Properties predicted by machine learning for real and hypothetical materials.

SnPt/HfO$_{2}$ stack by ML-r2SCAN meta-GGA (remark: a learned potential made the glass; this method failed a lab check) → effective workfunction Φ$_{eff}$ 4.43 eV